Machine-learning estimates, not calculations

Within ML-predicted HSE06 hybrid DFT, yttrium incorporated on the aluminum sublattice paired with a hydrogen interstitial defect (Y(Al)–H(i)) in sapphire (Al2O3) (remark: shallow levels aren't counted) is found to have a transition level above valence band (+1/-1) of 5.42 eV.
Sodium incorporated on the gallium sublattice paired with selenium incorporated on the arsenic sublattice (NaGa–SeAs) in ZB GaAs was studied in surrogate HSE06 hybrid DFT, where its binding energy (positive if they attract) (Fermi level at the conduction band's bottom) equals 1.08 eV.
Within ML-HSE06 hybrid DFT, iron incorporated on the lanthanum sublattice paired with a missing lanthanum atom (FeLa–VLa) in A-type La2O3 (remark: shallow levels aren't counted) is found to have a transition level above valence band (-4/-6) of 5.09 eV.
Ta migration by the interstitial mechanism in InGaZnO4 [P2/m] (ordered crystalline, charge +3) was studied in ML-predicted r2SCAN meta-GGA, where its migration barrier equals 1.22 eV.
Within ML-predicted HSE06 hybrid DFT, silver incorporated on the boron sublattice paired with an oxygen interstitial defect (Ag(B)–O(i)) in cubic BAs (remark: shallow levels aren't counted) is found to have a transition level below conduction band (-1/-2) of 0.41 eV.
Within surrogate HSE06 hybrid DFT, aluminum at a substitutional site paired with gallium at a substitutional site (AlSi–GaSi) in diamond cubic Si is found to have a binding energy (positive if they attract) (between neutral defects) of 0.6 eV.
Within ML-estimated HSE06 hybrid DFT, calcium incorporated on the molybdenum sublattice paired with nitrogen incorporated on the sulfur sublattice (CaMo–NS) in molybdenite (MoS2) [P6_3/mmc] is found to have a binding energy (positive if they attract) (Fermi level at the conduction band's bottom) of -0.55 eV.
Si on Sr's site next to interstitial Mn in tetragonal SrTiO3 [I4/mcm] was studied in ML-HSE06 hybrid DFT, where its binding energy (positive if they attract) (Si_Sr(+2) + Mn_i(+1) → Si_Sr–Mn_i(+3)) equals 0.86 eV.